These calculated values have been blurred a little, so none is exact

| crystal | space group | system | method | remark | result |
|---|---|---|---|---|---|
| monoclinic HfO₂ | P2₁/c | fluorine–nitrogen defect pair (Fᵢ–N_O) | approximate DFT-HSE06 | N_O–F_i(+3) can rearrange into a lower defect; the host may rearrange around N_O–F_i(+3); N_O–F_i(+2) can rearrange into a lower defect; the host may rearrange around N_O–F_i(+2); N_O–F_i can rearrange into a lower defect | transition level ε(3+/2+) measured down from the CBM 4.12 eV |
| GaN | - | phosphorus–phosphorus defect pair (P_N–P_N) | approximate DFT-HSE06 | - | binding energy Eb (p-type limit, EF = Ev, positive = bound) 1.53 eV |
| monoclinic ZrO₂ | - | gallium–aluminum defect pair (Ga_Zr–Al_Zr) | approximate DFT-HSE06 | the host may rearrange around Al_Zr–Ga_Zr(+1); the host may rearrange around Al_Zr(+1) | binding energy Eb ((Al_Zr–Ga_Zr)¹⁺ formed from Al_Zr¹⁺ + Ga_Zr⁰, positive = bound) 0.99 eV |
| SiC | F-43m | vanadium migration by the interstitial mechanism, 3C, charge +2, unpaired electrons: 3 | approximate DFT-r2SCAN | If the spin changes on the way, to 1 unpaired electrons, the barrier in r2SCAN could be as low as 2.49 eV; If the spin changes on the way, to 1 unpaired electrons, the barrier in HSE06 could be as low as 2.58 eV | Em (3D) 2.8 eV |
| sapphire (Al₂O₃) | - | vacancy–gallium defect pair (V_Al–Ga_Al) | approximate DFT-HSE06 | Ga_Al–v_Al can rearrange into a lower defect; v_Al can rearrange into a lower defect | binding energy Eb (neutral defects, positive = bound) -0.1 eV |
| zinc-blende BN | F4̄3m | silver hopping between interstitial positions, singly positive | approximate DFT-r2SCAN | - | Em (3D) 1.46 eV |
| Si | - | chlorine–sulfur defect pair (Clᵢ–S_Si) | approximate DFT-HSE06 | - | transition level ε(1+/0) measured down from the CBM 0.38 eV |
| GaAs | - | copper replacing gallium | approximate DFT-HSE06 | - | transition level ε(1−/2−) measured from the VBM 0.73 eV |
| hexagonal GeO₂ | - | hydrogen–hafnium defect pair (Hᵢ–Hf_Ge) | approximate DFT-HSE06 | - | binding energy Eb ((Hf_Ge–Hᵢ)¹⁺ formed from Hf_Ge⁰ + Hᵢ¹⁺, positive = bound) 0.44 eV |
| AlN | - | nitrogen–nitrogen defect pair (Nᵢ–Nᵢ) | approximate DFT-HSE06 | - | transition level ε(2+/1+) measured from the VBM 1.44 eV |